A fitted model's guesses for possibly hypothetical materials.

[ML-r2SCAN+rVV10 with HSE06 band edges] Ba5 Bi3 Ca3 Ho1 P4 (space group Pc), missing Bi atom, growth conditions most conducive to defect formation (remark: further charges may be stable): defect formation energy E^f for a mid-gap Fermi level = 0.76 eV
[ML-r2SCAN+rVV10] a-Ta50Se34As16 (remark: a learned potential made the glass): formation energy per atom = -0.50 eV atom⁻¹
[ML-r2SCAN+rVV10] a-C72Hf24N4 (density 2.849 g/cm³) (remark: a learned potential made the glass): Young's modulus = 360 GPa
[ML-r2SCAN] C2 Cr1 V1 (space group R-3m): shear modulus G = 208 GPa